ML estimates for real and hypothetical materials (not first-principles results)

ML-r²SCAN+SOC run on BaCuLuO3 (space group P21/m) finished: magnitude of the valence-band spin splitting = 0.0 meV
ML-r²SCAN+SOC run on RaMg2P2 (space group I4/mmm) finished: magnitude of the valence-band spin splitting = 0.0 meV
ML-r²SCAN+SOC run on KNaLaBiS4 (space group R-3m) finished: magnitude of the valence-band spin splitting = 0.0 meV
ML-r²SCAN+SOC run on Sr2GdNpTePdO10 (space group C2) finished: magnitude of the valence-band spin splitting = 9.1 meV
ML-r²SCAN+SOC run on O10H10Br2Cu2N2 (space group P-1) finished: magnitude of the valence-band spin splitting = 0.0 meV
ML-r²SCAN+SOC run on K3Ca2P7O21 (space group P-1) finished: magnitude of the valence-band spin splitting = 0.0 meV
ML-r²SCAN+SOC run on K4Na14Ba9O18 (space group P4mm) finished: magnitude of the valence-band spin splitting = 0.0 meV
ML-r²SCAN+SOC run on Rb4Mg4Te7S7 (space group Cmcm) finished: magnitude of the valence-band spin splitting = 0.0 meV
ML-r²SCAN+SOC run on Tl2Ti2O7 (space group P21/c) finished: magnitude of the valence-band spin splitting = 0.0 meV
ML-r²SCAN+SOC run on KIrO2 (space group R-3m) finished: magnitude of the valence-band spin splitting = 0.0 meV
ML-r²SCAN+SOC run on InLa5O8(OH)2 (space group C2) finished: magnitude of the valence-band spin splitting = 3.7 meV
ML-r²SCAN+SOC run on SrMg2Ga2N4 (space group Cm) finished: magnitude of the valence-band spin splitting = 0.1 meV